According to ML-r2SCAN, ZrNiRu2B (P4/mmm, no. 123) has an imaginary part of the dielectric constant due to interband transitions at 3 eV of 24.2.
According to ML-r2SCAN+rVV10, RbCd18FeTe17S3 (P-1, no. 2) has a maximum atomic magnetic moment μ_max of 3.65 Bohr magnetons.